These calculated values have been blurred a little, so none is exact

compound; symmetry; system; theory; remark; result
α-Al2O3; -; Hf on interstitial sites with charge +4; approximate r2SCAN; 1 of the search's elastic bands or relaxations gave no result, which could hide a lower path; energy barrier for diffusion (excluding formation) (in all three dimensions) 4.64 eV
4H-SiC; P63mc; Ge_Si-C_i pair; approximate HSE06; -; ε(+1/0) referenced to the valence band edge 1.89 eV
rutile GeO2; -; nearest-neighbor pair of a missing O atom and a vacancy on the Ge site; approximate HSE06; "the host may rearrange around v_Ge–v_O(+1); v_Ge–v_O can rearrange into a lower defect; the host may rearrange around v_Ge(-1); v_Ge can rearrange into a lower defect"; reaction energy gain for v_Ge(-1) + v_O(+2) → v_Ge–v_O(+1) 3.51 eV
diamond cubic Si; -; Al on Si's site next to Al on Si's site; approximate HSE06; -; E(-1/-2) − E_VBM 0.85 eV
C; Fd-3m; single C vacancy paired with Ge occupying one C site at nearest-neighbour distance; approximate HSE06; -; pair binding energy at total charge -1 5.87 eV
HfO2; -; Sr substituting Hf and migrating via a Hf vacancy carrying total charge -6, polar orthorhombic; approximate r2SCAN; -; migration barrier (along [0 0 1]) 2.4 eV
WSe2; P63/mmc; O(i) in the 0 charge state, bulk 2H; approximate r2SCAN; -; energy barrier for diffusion (excluding formation) (within the (0 0 1) plane) 1.97 eV
cassiterite (SnO2); -; nearest-neighbour configuration of a single Ta atom replacing Sn and the Sn monovacancy; approximate HSE06; "the host may rearrange around Ta_Sn–v_Sn(0); Ta_Sn–v_Sn can rearrange into a lower defect; v_Sn(0) can rearrange into a lower defect; the host may rearrange around v_Sn(0); v_Sn can rearrange into a lower defect"; neutral-state association energy 2.53 eV
hexagonal GaN; -; As on N's site next to interstitial F; approximate HSE06; "the host may rearrange around As_N–F_i(+1); As_N–F_i can rearrange into a lower defect; the host may rearrange around As_N–F_i(+3)"; transition level above valence band (+3/+1) 0.56 eV
bulk 2H-MoS2; -; nearest-neighbor pair of a Cl atom occupying a S site and a C_S substitution; approximate HSE06; -; ε(+1/0) − E_V -0.09 eV
monoclinic ZrO2; -; complex of substitutional Cl on the O sublattice and Ga on the Zr site; approximate HSE06; -; binding energy of the neutral pair 5.37 eV
wurtzite ZnO; -; vacancy on the O sublattice with substitutional S on the O site as its nearest neighbour; approximate HSE06; -; pair binding energy at total charge +2 0.08 eV
Ga2O3; C2/m; P migration by the interstitial mechanism, β-phase, charge +3; approximate HSE06; -; hopping barrier for long-range diffusion (along [0 1 0]) 2.53 eV
w-AlN; -; hafnium replacing an aluminum atom paired with oxygen substituting for nitrogen; approximate HSE06; -; Fermi-level-dependent binding energy at the conduction band's bottom 1.73 eV
YF3; -; -1 state of the interstitial As atom, orthorhombic; approximate r2SCAN; -; migration barrier (in all three dimensions) 1.1 eV
SiGe; F-43m; Hf migration by the interstitial mechanism, ordered zinc-blende, charge +1, unpaired electrons: 3; approximate r2SCAN; "If the spin changes on the way, to 1 unpaired electrons, the barrier in r2SCAN could be as low as 1.88 eV; If the spin changes on the way, to 1 unpaired electrons, the barrier in HSE06 could be as low as 1.95 eV"; energy barrier for diffusion (excluding formation) (in all three dimensions) 1.73 eV